## Y2InS (R-3m), migration of the sulfur vacancy, path: the easiest
ML-r²SCAN+rVV10 on a learned potential's paths results
migration barrier: 2.45 eV

## ordered Hf0.875Zr0.125O2 (I-4m2), migration of the oxygen vacancy, ion charge: -2, path: the easiest
ML-HSE06 on a learned potential's paths results
migration barrier: 0.31 eV

## AuSbF6 (Fm-3m), migration of the fluorine vacancy, ion charge: -1, path: the easiest
ML-r²SCAN on a learned potential's paths results
migration barrier: 0.18 eV

## Rb2Bi2(SeO3)3F2 (Cm), migration of the rubidium vacancy, ion charge: 1, path: the easiest
ML-r²SCAN on a learned potential's paths results
migration barrier: 0.87 eV

## Ba2SbAsO4 (P212121), As migration by the vacancy mechanism, charge: 1, path: the easiest
ML-HSE06 on a learned potential's paths results
migration barrier: 1.07 eV

## Na2Sc9B16 (P-6m2), migration of the sodium vacancy, path: the easiest
ML-r²SCAN on a learned potential's paths results
migration barrier: 0.71 eV

## BaCaFe4O7 (Pna21), Ca migration by the vacancy mechanism, charge: 2, path: the easiest
ML-r²SCAN on a learned potential's paths results
migration barrier: 1.46 eV

## SrAg2Zn9 (R-3m), migration of the strontium vacancy, path: the easiest
ML-r²SCAN on a learned potential's paths results
migration barrier: 1.99 eV

## BaCuGa2 (Cmcm), migration of the barium vacancy, path: the easiest
ML-r²SCAN on a learned potential's paths results
migration barrier: 0.67 eV

## YTa2B4 (I4/mmm), interstitial boron diffusion, path: the easiest
ML-r²SCAN on a learned potential's paths results
migration barrier: 0.69 eV

## Tm2ZrO5 (C2/m), migration of the thulium vacancy, ion charge: 3, path: the easiest
ML-HSE06 on a learned potential's paths results
migration barrier: 2.35 eV

## SbTe (P-3m1), Sb migration by the vacancy mechanism, path: the easiest
ML-r²SCAN+rVV10 on a learned potential's paths results
migration barrier: 1.43 eV

## BaIrIn4 (Pmma), migration of the barium vacancy, path: the easiest
ML-r²SCAN on a learned potential's paths results
migration barrier: 1.77 eV

## double perovskite Sr2AlNbO6, interstitial strontium diffusion, ion charge: 2, path: the easiest
ML-HSE06 on a learned potential's paths results
migration barrier: 1.33 eV

## Cu2MgGeSe4 (I-42m), interstitial copper diffusion, ion charge: 1, path: the easiest
ML-r²SCAN on a learned potential's paths results
migration barrier: 0.25 eV

## CdIn2SnAs4 (I-42m), interstitial arsenic diffusion, path: the easiest
ML-r²SCAN+rVV10 on a learned potential's paths results
migration barrier: 0.50 eV

## HfV2O7 (C2), V migration by the vacancy mechanism, charge: 2, path: the easiest
ML-HSE06 on a learned potential's paths results
migration barrier: 1.91 eV

## La3Al5O12 (Ia-3d), La migration by the interstitial mechanism, charge: 3, path: the easiest
ML-r²SCAN on a learned potential's paths results
migration barrier: 1.85 eV

## Cs2Ag2GeSe4 (Fddd), migration of the silver vacancy, ion charge: 1, path: the easiest
ML-r²SCAN on a learned potential's paths results
migration barrier: 0.76 eV

## SnS (P42/m), Sn migration by the vacancy mechanism, charge: 2, path: the easiest
ML-r²SCAN on a learned potential's paths results
migration barrier: 0.56 eV

## BaV2O6 (P-1), migration of the barium vacancy, ion charge: 2, path: the easiest
ML-r²SCAN on a learned potential's paths results
migration barrier: 1.63 eV

## CaSe (Fm-3m), migration of the calcium vacancy, ion charge: 2, path: the easiest
ML-r²SCAN+rVV10 on a learned potential's paths results
migration barrier: 1.81 eV

## ordered In0.25Ga0.75As (P-43m), interstitial indium diffusion, ion charge: 3, path: the easiest
ML-r²SCAN+rVV10 on a learned potential's paths results
migration barrier: 0.77 eV

## YAsO3 (P21/c), O migration by the interstitial mechanism, charge: -2, path: the easiest
ML-r²SCAN+U on a learned potential's paths results
migration barrier: 0.64 eV

## K7BaW8O24 (Pm-3m), interstitial oxygen diffusion, path: the easiest
ML-r²SCAN+rVV10 on a learned potential's paths results
migration barrier: 0.95 eV

## Cu4SiP10 (R3m), migration of the copper vacancy, ion charge: 1, path: the easiest
ML-r²SCAN on a learned potential's paths results
migration barrier: 1.12 eV

## Si11As7 (P2/m), migration of the arsenic vacancy, ion charge: 3, path: the easiest
ML-r²SCAN+rVV10 on a learned potential's paths results
migration barrier: 1.13 eV

## Y2Te3 (Fddd), migration of the yttrium vacancy, ion charge: 3, path: the easiest
ML-HSE06 on a learned potential's paths results
migration barrier: 1.26 eV

## SrGa2As2O (P63mc), Sr migration by the interstitial mechanism, charge: 2, path: the easiest
ML-r²SCAN on a learned potential's paths results
migration barrier: 1.03 eV

## MgCr2O4 (P3_121), interstitial magnesium diffusion, ion charge: 2, path: the easiest
ML-r²SCAN+U on a learned potential's paths results
migration barrier: 0.72 eV

## Ca2SiO4 (Pnma), migration of the calcium vacancy, ion charge: 2, path: the easiest
ML-HSE06 on a learned potential's paths results
migration barrier: 0.92 eV

## MgNi2O5 (Cmcm), Mg migration by the vacancy mechanism, charge: 2, path: the easiest
ML-r²SCAN+U on a learned potential's paths results
migration barrier: 1.04 eV